Estimates, from a fitted model

For each compound: ML-estimated forbidden gap [eV]; ML-estimated Debye temperature [K]
Hf0.9Sn0.1Cu2Te3 is 0.54 190
Cs3Nb2InS11 is 2.05 180
ZrMnSe3 is 1.12 220
RbMo0.76Al1.24O6 is 3.20 330
Ge2Se3 is 1.91 170
K3Zn15P11 is 1.39 300
NdO0.4F0.6BiS2 is 1.06 230
LaS66 is 2.57 180
Na2CdSi2S6 is 3.26 250
CuIn0.2Ga0.8S1.88Se0.12 is 2.11 320
Rb0.6K1.4TeI6 is 1.43 110
Ta0.6Nb2.4Br8 is 0.46 170
Na2Cu2C4H4O13 is 3.34 390
AgErI4 is 3.10 110
Cs1.98K0.02NaScI6 is 3.01 120
Sr2GeO4 (strontium orthogermanate) is 5.08 400
Sc0.8Ti0.2H0.5O2 is 4.06 580
CaSr2AlO4F is 6.43 490
Sr2V1.6ZnP0.4O8 is 3.19 400
Rb3GdY2Te6 is 2.25 180
I2O7 is 3.11 270
BaZrGe1.4Si0.6O7 is 5.29 420
Rb5La11Ag6O22 is 3.50 280
Na2Sn(IO3)6 is 3.99 230